Mg₃Zn₆In₄Pb₈ (P2/c)
functional: ML-r²SCAN
estimated band gap: 0.00 eV

Sr2Si3Mo7O20 (C2)
functional: ML-r²SCAN
formation energy: -2.46 eV per atom

Fm3̄m SrS(100) grown on P4̄m2 AlInP₂(100) [zincblende (110)]
functional: ML-r²SCAN+rVV10 with HSE06 band edges
valence offset (film less substrate): -1.01 eV

HfNBr (R3̄m), Se(Br), growth conditions most conducive to defect formation
functional: ML-r²SCAN+rVV10 with HSE06 band edges
remark: further charges may be stable
formation energy with Fermi level in mid gap: 0.79 eV

amorphous SiO2/HfO2 with an oxide layer of 75% Zr and 25% Al
functional: ML-r²SCAN
remark: a learned potential made the glass; this method failed a lab check; the HfO2 is largely crystalline
threshold shift: -0.028 V

C2/m Ca₃V₂O₈(100) grown on I4₁/amd ZrSiO₄(100)
functional: ML-r²SCAN+rVV10 with HSE06 band edges
valence offset (film less substrate): 0.45 eV

SrZrO3 (I4/mcm), O vacancy
functional: ML-DD-RSH-CAM
remark: further charges may be stable
transition level above valence band (+1/0): 5.36 eV

Rh₂S₃(111̄) (P2₁/m), from the bulk band edges
functional: ML-HSE
ionization potential: 5.98 eV